Machine-learning estimates, not calculations

We ran ML-predicted HSE06 on the Sc-Re pair (Sc_Ga–Re_Ga) in wurtzite gallium(III) nitride (remark: shallow levels aren't counted) and found that its (0/-) defect level above the top of the valence band is 3.03 eV.
We ran surrogate HSE06 on the Na-Cu pair (Na_i–Cu_i) in diamond cubic silicon (remark: shallow levels aren't counted) and found that its (2+/+) defect level below the bottom of the conduction band is 0.51 eV.
When vacancy-mediated N diffusion on the Si sublattice in 4H-silicon carbide (P63mc, hexagonal) (q=-1) is calculated with ML-HSE06, the migration barrier is 5.61 eV.
We ran ML-estimated r2SCAN on interstitial Si diffusion in monoclinic hafnia (P21/c, monoclinic) (q=-2) and found that its migration barrier is 1.92 eV.